A fitted model's guesses for materials that may not exist (not first-principles results)

[ML-r2SCAN+rVV10] orthorhombic perovskite-type CaTiO3(100)/Au(001) interface (remark: this method failed a lab check): work of separation = 0.77 J/m²
[ML-r2SCAN+rVV10] B-terminated aluminium diboride-type NbB2(0001)/Al3Sc(111) interface (remark: this method failed a lab check): work of separation = 3.16 J/m²
[ML-r2SCAN+rVV10] Bi(0001) on B-ended HfB2(0001) (aluminium diboride structure) (remark: this method failed a lab check): work of separation = 1.44 J/m²
[ML-r2SCAN+rVV10] Ta(110) on NbB(010) (CrB structure) (remark: this method failed a lab check): work of separation = 4.81 J/m²
[ML-r2SCAN+rVV10] orthorhombic perovskite-type NaTaO3(010)/Mo(110) interface (remark: this method failed a lab check): work of separation = 0.86 J/m²
[ML-r2SCAN+rVV10] lithium niobate-type LiTaO3(11−20)/CuAu(101) interface (remark: this method failed a lab check): work of separation = 0.92 J/m²
[ML-r2SCAN+rVV10] C-terminated tungsten carbide-type MoC(0001)/Co(0001) interface (remark: this method failed a lab check): work of separation = 5.95 J/m²
[ML-r2SCAN+rVV10] orthorhombic perovskite-type LaScO3(001)/Pb(001) interface (remark: this method failed a lab check): work of separation = 0.53 J/m²
[ML-r2SCAN+rVV10] rock salt-type LiF(001)/Sn(100) interface (remark: this method failed a lab check): work of separation = 0.26 J/m²
[ML-r2SCAN+rVV10] Ti-terminated tetragonal perovskite-type PbTiO3(100)/La(001) interface (remark: this method failed a lab check): work of separation = 2.61 J/m²
[ML-r2SCAN+rVV10] MnP-type IrSi(010)/Ni(001) interface (remark: this method failed a lab check): work of separation = 4.44 J/m²
[ML-r2SCAN+rVV10] W(110) on TaN-ended TaN(10−11) (tungsten carbide structure) (remark: this method failed a lab check): work of separation = 4.39 J/m²
[ML-r2SCAN+rVV10] α-MoB-type MoB(112)/Ta(110) interface (remark: this method failed a lab check): work of separation = 5.12 J/m²
[ML-r2SCAN+rVV10] scheelite-type SrMoO4(112)/Ni(001) interface (remark: this method failed a lab check): work of separation = 1.10 J/m²
[ML-r2SCAN+rVV10] Si3N4(10−10) (α-silicon nitride type)/La(001) interface (remark: this method failed a lab check): work of separation = 3.14 J/m²
[ML-r2SCAN+rVV10] α-MoB-type WB(110)/Au(111) interface (remark: this method failed a lab check): work of separation = 2.46 J/m²
[ML-r2SCAN+rVV10] zircon-type ZrSiO4(101)/Rh(111) interface (remark: this method failed a lab check): work of separation = 1.37 J/m²
[ML-r2SCAN+rVV10] Na(110) on TiSi2(001) (C54 structure) (remark: this method failed a lab check): work of separation = 1.03 J/m²
[ML-r2SCAN+rVV10] Ca-terminated orthorhombic perovskite-type CaSnO3(010)/Cu(111) interface (remark: this method failed a lab check): work of separation = 0.94 J/m²
[ML-r2SCAN+rVV10] B-type pentoxide-type Ta2O5(100)/RuAl(110) interface (remark: this method failed a lab check): work of separation = 1.32 J/m²
[ML-r2SCAN+rVV10] Pt(111) on TaN(10−10) (tungsten carbide structure) (remark: this method failed a lab check): work of separation = 2.46 J/m²
[ML-r2SCAN+rVV10] Sb(0001) on HfN(110) (rock salt structure) (remark: this method failed a lab check): work of separation = 1.57 J/m²
[ML-r2SCAN+rVV10] Pt(001) on ZnWO4(010) (wolframite structure) (remark: this method failed a lab check): work of separation = 0.91 J/m²
[ML-r2SCAN+rVV10] anti-CdI2-type Ta2C(0001)/Ir(001) interface (remark: this method failed a lab check): work of separation = 6.59 J/m²